Neural-network predictions (not first-principles results):

With ML-HSE06+SOC, we obtain for a CdS0.3125Se0.6875/In0.5Al0.5As0.75P0.25 heterostructure on a (001) InAs substrate (remark: this method failed a lab check) a valence-band offset (CdS0.3125Se0.6875 minus In0.5Al0.5As0.75P0.25) of -0.7 eV.